| crystal | symmetry | functional | remark | highest zone-center phonon [cm⁻¹] |
|---|---|---|---|---|
| Zn3MnSe4 | I-42m | ML-DFT-r2SCAN | without LO-TO splitting | 230 |
| Li2Lu2Te2SeS | R3m | ML-DFT-r2SCAN | without LO-TO splitting | 337 |
| Ra3Sc4O9 | R3 | ML-r2SCAN0 | without LO-TO splitting | 722 |
| ZnAlSbTe | I212121 | ML-r2SCAN+rVV10 | without LO-TO splitting | 328 |
| SrY4Si5O17 | P21/m | ML-DFT-r2SCAN | without LO-TO splitting | 1103 |
| Na4O3 | P21/m | ML-r2SCAN+rVV10 | without LO-TO splitting | 658 |
| Zn3GaAlSe6 | R3 | ML-DFT-r2SCAN | without LO-TO splitting | 352 |
| GaAlS3 | P321 | ML-r2SCANh | without LO-TO splitting | 473 |
| B6MoO12 | R-3 | ML-DFT-r2SCAN | without LO-TO splitting | 1565 |
| KNd2CuSe4 | Pmmm | ML-DFT-r2SCAN | without LO-TO splitting | 201 |
| hexavanadium tridecaoxide | Cm | ML-r2SCAN+U | without LO-TO splitting | 950 |
| GaTbF6 | R-3 | ML-DFT-r2SCAN | without LO-TO splitting | 606 |
| SrYAlSe4 | P21/m | ML-r2SCAN+rVV10 | without LO-TO splitting | 403 |
| Mo2GaN | P63/mmc | ML-DFT-r2SCAN | without LO-TO splitting | 566 |
| K2CuP2O7 | P1 | ML-DFT-r2SCAN | without LO-TO splitting | 1189 |
| CoTe4PdPt2 | P-3m1 | ML-DFT-r2SCAN | without LO-TO splitting | 211 |
| Mn6Al14Pd7Pt2 | Fmmm | ML-DFT-r2SCAN | without LO-TO splitting | 368 |
| Ca2YbRuO6 | P21/c | ML-DFT-r2SCAN | without LO-TO splitting | 720 |
| aluminium tantalate | P2/c | ML-DFT-r2SCAN | without LO-TO splitting | 868 |
| Rb3Co2TmSe6 | C2/m | ML-r2SCAN+U | without LO-TO splitting | 240 |
| YTaPt | C2 | ML-DFT-r2SCAN | without LO-TO splitting | 204 |
| Ba10Ca5Te12S3 | R3 | ML-r2SCAN+rVV10 | without LO-TO splitting | 229 |
| Ce2Te4O11 | C2/c | ML-r2SCAN+U | without LO-TO splitting | 774 |
| Ba2GeS3F2 | Pnma | ML-DFT-r2SCAN | without LO-TO splitting | 446 |
| Hg3TeS2 | P42/m | ML-r2SCANh | without LO-TO splitting | 284 |
| Mg2Zr7O16 | R-3 | ML-DFT-r2SCAN | without LO-TO splitting | 764 |
| La2MgRuO6 | P-3 | ML-PBEsol+U | without LO-TO splitting | 708 |
| CaFeSn2O6 | R3 | ML-r2SCAN+U | without LO-TO splitting | 630 |
| Na5SiP3 | P21/c | ML-DFT-r2SCAN | without LO-TO splitting | 495 |
| Li2MnO3 | C2/m | ML-r2SCAN+U | without LO-TO splitting | 660 |
| Ba3Ca2W5O10F20 | P21/c | ML-r2SCAN+U | without LO-TO splitting | 982 |
| Ca8Ge7VO24 | P-1 | ML-DFT-r2SCAN | without LO-TO splitting | 809 |